Estimates for ideal, clean interfaces

## Pm-3m NiAl(110) on R-3m KHoS2(0001)
surrogate r2SCAN+rVV10 results
remark: this method failed a lab check: work of separation
interface separation energy: 0.32 J m-2

## tetragonal MgSiAs2(110)/PbFCl-type LaSF(101) stack
surrogate r2SCAN+rVV10 results
interface separation energy: 0.98 J m-2